Ga3V13 (#38) | ML-r2SCAN meta-GGA (remark: without LO-TO splitting) | top zone-centre optical mode: 320 cm⁻¹
CrSi on AlN (000-1) | ML-r2SCAN meta-GGA | interface energy E_int: 2.7 J/m²